Neural-network predictions for possibly hypothetical materials (not calculations).

At the ML-r2SCAN level, LaPtAl [P-62m, No. 189] shows a compression modulus of 98 GPa.
According to ML-r2SCAN, BaMgAlGe$_2$ [I-4m2, No. 119] has a compression modulus of 49.7 GPa.
At the ML-r2SCAN+rVV10 level, potassium hexatitanate [C2/m, No. 12] shows a compression modulus of 138 GPa.
According to ML-r2SCAN, CsLaPdO$_3$ [C2/m, No. 12] has a compression modulus of 71 GPa.
At the ML-r2SCAN level, MgRh$_2$S$_4$ [Fd-3m, No. 227] shows a compression modulus of 105 GPa.
At the ML-r2SCAN+rVV10 level, RbTl$_2$GeS$_3$ [C2/m, No. 12] shows a compression modulus of 20.7 GPa.
According to ML-r2SCAN, Sr3Tl3CuSn2Ir2 [Cmcm] has a compression modulus of 58 GPa.
According to ML-r2SCAN+U, LiBO2 [Pmmn] has a compression modulus of 101 GPa.
At the ML-r2SCAN level, Hf$_7$V$_4$MoW$_4$N$_{16}$ [P6$_3$/mmc, No. 194] shows a compression modulus of 297 GPa.
At the ML-r2SCAN+rVV10 level, LaInGeTe [P-3m1, No. 164] shows a compression modulus of 32.7 GPa.
According to ML-r2SCAN, Li$_3$AlO$_2$ [P-3m1, No. 164] has a compression modulus of 70 GPa.
According to ML-r2SCAN, Sc(SeO$_4$)F [C2/c, No. 15] has a compression modulus of 52 GPa.
At the ML-r2SCAN+rVV10 level, LuMoO$_4$ [P2/c, No. 13] shows a compression modulus of 182 GPa.
At the ML-r2SCAN+rVV10 level, Mg$_2$SnTe$_4$ [P4$_2$/n, No. 86] shows a compression modulus of 19.4 GPa.
According to ML-r2SCAN, ReMn$_3$Al$_5$Si$_3$ [P4mm, No. 99] has a compression modulus of 182 GPa.
According to ML-r2SCAN+rVV10, Rb2S [P-3m1] has a compression modulus of 17.2 GPa.
According to ML-r2SCAN+rVV10, NaAg$_4$Zn$_2$ [P2$_1$/c, No. 14] has a compression modulus of 74 GPa.
According to ML-LDA, GeOs3AuS9 [Pca21] has a compression modulus of 147 GPa.
At the ML-r2SCAN+rVV10 level, Ba$_5$In$_4$Sr$_4$Pt$_2$ [R-3m, No. 166] shows a compression modulus of 24.9 GPa.
At the ML-r2SCAN+rVV10 level, Rb$_3$I$_2$BrCl$_3$ [I4/mmm, No. 139] shows a compression modulus of 17.1 GPa.
According to ML-r2SCAN, Ba$_5$MgNbAl$_{18}$ [P4/nmm, No. 129] has a compression modulus of 51.3 GPa.
According to ML-r2SCAN, ScMoB3 [Cmcm] has a compression modulus of 248 GPa.
At the ML-r2SCAN level, CuCoIn$_5$ [P4/mmm, No. 123] shows a compression modulus of 73 GPa.
According to ML-r2SCAN+U, Mg$_{24}$Zn$_4$CrV$_3$O$_{32}$ [Fmmm, No. 69] has a compression modulus of 168 GPa.